Estimates for ideal, clean interfaces

{"compound": "AgMg(110)–VSi2(0001) interface", "method": "ML-estimated r²SCAN+rVV10", "remark": "this method has passed no lab check, and failed one on pairs that react", "interface separation energy [J/m²]": 2.1}
{"compound": "β-SiB3(010)/hexagonal CrSi2(10-10) junction", "method": "ML-estimated r²SCAN+rVV10", "work of separation per unit area [J/m²]": 3.1}
{"compound": "P4/mmm PdHg(101) on I4/mmm Bi2O2Se(101)", "method": "ML-estimated r²SCAN+rVV10", "remark": "this method failed a lab check: work of separation", "work of separation per unit area [J/m²]": 0.7}
{"compound": "hexagonal Cd(10-10)/fluorite CaF2(110) junction", "method": "ML-estimated r²SCAN+rVV10", "remark": "this method failed a lab check: work of separation", "work of separation per unit area [J/m²]": 0.4}
{"compound": "tetragonal YSi2(001)/bcc Li(110) junction", "method": "ML-estimated r²SCAN+rVV10", "work of separation per unit area [J/m²]": 2.1}
{"compound": "orthorhombic YBO3(100)/cubic ErNiSb(110) junction", "method": "ML-estimated r²SCAN+rVV10", "work of separation per unit area [J/m²]": 1.7}
{"compound": "Ga(010)–AlF3(11−20) interface", "method": "ML-estimated r²SCAN+rVV10", "remark": "this method failed a lab check: a work of adhesion's change between two substrates", "interface separation energy [J/m²]": 0.3}
{"compound": "fcc Al(110)/cubic Nb3Al2C(110) junction", "method": "ML-estimated r²SCAN+rVV10", "work of separation per unit area [J/m²]": 3.2}